Estimates for ideal, clean interfaces

crystal & functional & remark & result \\
\hline
SrHg(100) (Pm3̄m)/copper dialuminide (101) (I4/mcm) junction & estimated r²SCAN+rVV10 & - & separation work 1.81 J m-2 \\
TiGa₃(112) (I4/mmm)/TbZn(110) (Pm3̄m) junction & estimated r²SCAN+rVV10 & - & separation work 2.48 J m-2 \\
LaNi₂(100) (Fd3̄m)/barium hexafluorogermanate (011̄2) (R3̄m) junction & estimated r²SCAN+rVV10 & this method failed a lab check: work of separation & separation work 0.98 J m-2 \\
tantalum monoboride (010) (Cmcm)/barium trisulfide (001) (P4̄2₁m) junction & estimated r²SCAN+rVV10 & this method failed a lab check: work of separation & separation work 3.38 J m-2 \\
tantalum nitride (101̄1) (P6̄2m)/thallium(III) fluoride (010) (Pnma) junction & estimated r²SCAN+rVV10 & this method failed a lab check: work of separation & separation work 4.64 J m-2 \\
PtIn₂(111) (Fm3̄m)/LaGa₂(101̄1) (P6/mmm) junction & estimated r²SCAN+rVV10 & - & separation work 1.9 J m-2 \\
terbium monotelluride (100) (Fm3̄m)/vanadium aluminum carbide (101̄0) (P6₃/mmc) junction & estimated r²SCAN+rVV10 & - & separation work 1.25 J m-2 \\
I-43d Cu15Si4(100) on Fm-3m LaBi(100) & estimated r²SCAN+rVV10 & - & separation work 1.61 J m-2 \\
technetium(101̄0) (P6₃/mmc)/zinc oxide (112̄0) (P6₃mc) junction & estimated r²SCAN+rVV10 & this method failed a lab check: work of separation & separation work 2.11 J m-2 \\
Ag(111) on SiC(10−10) (4H structure) & estimated r²SCAN+rVV10 & this method failed its lab check & ideal work of separation (W_sep) 2.09 J m-2 \\
YGa₂(101̄1) (P6/mmm)/titanium aluminum carbide 312 (0001) (P6₃/mmc) junction & estimated r²SCAN+rVV10 & - & separation work 3.27 J m-2 \\
RbHoSe₂(101̄4) (R3̄m)/magnesium germanium nitride (010) (Pna2₁) junction & estimated r²SCAN+rVV10 & - & separation work 0.78 J m-2 \\
strontium zirconate (101) (Pnma)/PtGeSe(010) (Pca2₁) junction & estimated r²SCAN+rVV10 & - & separation work 0.69 J m-2 \\
Ti₆O(0001) (P3̄1c)/lanthanum oxide (0001) (P3̄m1) junction & estimated r²SCAN+rVV10 & this method failed a lab check: work of separation & separation work 2.3 J m-2 \\
tungsten(100) (Pm3̄n)/titanium carbide (100) (Fm3̄m) junction & estimated r²SCAN+rVV10 & - & separation work 4.2 J m-2 \\
yttrium disilicide (101) (I4₁/amd)/barium titanate (112̄0) (R3m) junction & estimated r²SCAN+rVV10 & this method failed a lab check: work of separation & separation work 1.18 J m-2 \\
Co₂Al₉(001) (P2₁/c)/titanium monosilicide (001) (Pnma) junction & estimated r²SCAN+rVV10 & - & separation work 3.07 J m-2 \\
mercuric iodide (001) (P4₂/nmc)/gallium selenide (0001) (P6̄m2) junction & estimated r²SCAN+rVV10 & - & separation work 0.19 J m-2 \\
aluminum(111) (Fm3̄m)/RbHoO₂(101̄1) (R3̄m) junction & estimated r²SCAN+rVV10 & this method failed a lab check: work of separation & separation work 0.54 J m-2 \\
Cmcm YGe(010) on R-3m YOF(0001) & estimated r²SCAN+rVV10 & this method failed a lab check: work of separation & separation work 0.75 J m-2 \\
indium(001) (I4/mmm)/YNiSb(100) (F4̄3m) junction & estimated r²SCAN+rVV10 & this method failed a lab check: work of separation & separation work 1.67 J m-2 \\
La₂BiO₂(101) (I4/mmm)/palladium(100) (Fm3̄m) junction & estimated r²SCAN+rVV10 & - & separation work 2.32 J m-2 \\
Pm-3m KZnF3(110) on Pnma Ca2SiO4(100) & estimated r²SCAN+rVV10 & - & separation work 0.62 J m-2 \\
CaTi₂O₄(010) (Cmcm)/Y₆WO₁₂(011̄2) (R3̄) junction & estimated r²SCAN+rVV10 & this method failed a lab check: work of separation & separation work 1.91 J m-2 \\